Estimated by a model fitted to DFT

{"compound": "ScNiSb (110) covered by sodium iodide (100)", "method": "ML-estimated r2SCAN+rVV10", "work of separation (WoS) [J/m^2]": 0.46}
{"compound": "dinickel silicide (001) covered by tungsten carbide (10-11)", "method": "ML-estimated r2SCAN+rVV10", "work of separation (WoS) [J/m^2]": 4.96}
{"compound": "tetrairon nitride (100) covered by LaRh2 (100)", "method": "ML-estimated r2SCAN+rVV10", "work of separation (WoS) [J/m^2]": 4.08}
{"compound": "Pm-3m NbRh3(111) on I4/mmm NbPd3(112)", "method": "ML-estimated r2SCAN+rVV10", "work of separation (WoS) [J/m^2]": 4.97}
{"compound": "nickel (001)/corundum-structured gallium oxide (0001)", "method": "ML-estimated r2SCAN+rVV10", "remark": "this method failed a lab check: a work of adhesion's change between two substrates", "interfacial cleavage energy [J/m^2]": 1.85}
{"compound": "rhombohedral germanium telluride (11-20) covered by chromium nitride (100)", "method": "ML-estimated r2SCAN+rVV10", "work of separation (WoS) [J/m^2]": 0.87}
{"compound": "indium niobate (010) covered by TcP3 (100)", "method": "ML-estimated r2SCAN+rVV10", "work of separation (WoS) [J/m^2]": 1.23}
{"compound": "NbRh3 (100) covered by YIr2 (111)", "method": "ML-estimated r2SCAN+rVV10", "work of separation (WoS) [J/m^2]": 4.08}